ML-r2SCAN+rVV10 with HSE06 band edges predicts that a Sb2Se3 (100)/RbLuSe2 (11-20) junction has a valence offset (film less substrate) of -0.28 eV.
ML-r2SCAN+rVV10 with HSE06 band edges gives R-3 MgTiO3(10-14) on R-3c AlF3(10-14), fit 3 a valence offset (film less substrate) of 2.72 eV.
ML-r2SCAN+rVV10 with HSE06 band edges gives P63mc GaN(0001)A on Fdd2 Sr3Sb4(010) a valence offset (film less substrate) of -1.93 eV.
ML-r2SCAN+rVV10 with HSE06 band edges predicts that a PtF4 (100)/CdTe (110) junction has a valence offset (film less substrate) of -1.86 eV.
ML-r2SCAN+rVV10 with HSE06 band edges predicts that a rhombohedral MoS2 (0001)/SrZnF4 (001) junction has a valence offset (film less substrate) of 4.32 eV.
ML-r2SCAN+rVV10 with HSE06 band edges gives a LaOS (110)/Rb2SnCl6 (111) junction a valence offset (film less substrate) of 3.44 eV.
ML-r2SCAN+rVV10 with HSE06 band edges gives a CaP (10-10)/cubic GeTe (110) junction a valence offset (film less substrate) of -0.50 eV.
ML-r2SCAN+rVV10 with HSE06 band edges gives a SrGeTeO6 (11-22)/Ga4GeO8 (001) junction a valence offset (film less substrate) of -0.46 eV.
ML-r2SCAN+rVV10 with HSE06 band edges predicts that Cmc21 BaZnF4(010) on F-43m SiC(100) has a valence offset (film less substrate) of -4.50 eV.
ML-r2SCAN+rVV10 with HSE06 band edges gives a trigonal La2O3 (0001)/Y2O3 (110) junction a valence offset (film less substrate) of 0.37 eV.
ML-r2SCAN+rVV10 with HSE06 band edges predicts that a zinc-blende BN (110)/Sr3P4 (100) junction has a valence offset (film less substrate) of -2.53 eV.
ML-r2SCAN+rVV10 with HSE06 band edges predicts that a SiGe (110)/HoNiSb (110) junction (remark: 4f levels left out) has a valence offset (film less substrate) of 0.09 eV.